Surrogate-model predictions

[ML-predicted HSE06] wurtzite AlN [P63mc], C on N's site next to interstitial N: binding energy (positive if they attract) (C_N(0) + N_i(+1) → C_N–N_i(+1)) = 2.27 eV
[ML-estimated HSE06] cubic gallium antimonide, Ca–Ca complex (Ca_Ga–Ca_Ga): binding energy (positive if they attract) (Fermi level at mid-gap) = -0.33 eV